A fitted model's guesses for known or invented materials (not simulated directly)

With ML-r2SCAN+rVV10, we obtain for SmRh (110)/TaB (010), lattice match 2 (remark: this method failed a lab check) a separation work of 3.79 J/m^2.
Calculations on BiOI (001)/MgSiN₂ (010) with ML-r2SCAN+rVV10 (remark: this method failed a lab check) yield a separation work of 0.32 J/m^2.
With ML-r2SCAN+rVV10, we obtain for HoRh (110)/PrN (100) (remark: this method failed a lab check) a separation work of 1.76 J/m^2.
Calculations on BaNb₇O₉ (001)/GdScO₃ (100) with ML-r2SCAN+rVV10 (remark: this method failed a lab check) yield a separation work of 1.38 J/m^2.
With ML-r2SCAN+rVV10, we obtain for Pc Ag2ZnSiO4(010) on Fm-3m CeO2(110) (remark: this method failed a lab check) a separation work of 1.36 J/m^2.
With ML-r2SCAN+rVV10, we obtain for TiB₂ (101̄1)/SeO₂ (100) (remark: this method failed a lab check) a separation work of 2.72 J/m^2.
With ML-r2SCAN+rVV10, we obtain for ZrS₂ (0001)/Y₂SiO₅ (101̄) (remark: this method failed a lab check) a separation work of 0.41 J/m^2.
Calculations on P212121 Ag2SiO3(001) on Fm-3m Cu(110), fit 2 with ML-r2SCAN+rVV10 (remark: this method failed a lab check) yield a separation work of 2.16 J/m^2.
Calculations on CaO₂ (001)/InP (111)B, lattice match 2 with ML-r2SCAN+rVV10 (remark: this method failed a lab check) yield a separation work of 1.03 J/m^2.
Calculations on cubic C (110)/SrS (100) with ML-r2SCAN+rVV10 (remark: this method failed a lab check) yield a separation work of 0.59 J/m^2.
Calculations on R32 Ni3Se2(10-11) on P3121 GeO2(01-11), fit 3 with ML-r2SCAN+rVV10 (remark: this method failed a lab check) yield a separation work of 0.93 J/m^2.
With ML-r2SCAN+rVV10, we obtain for ScAl₃N₄ (010) [wurtzite (11-20)]/Mg₂PN₃ (100) (remark: this method failed a lab check) a separation work of 3.17 J/m^2.